La [#194], Ag in dilute solid solution by ML-r²SCAN → heat of solution with respect to the pure elemental solute -0.03 eV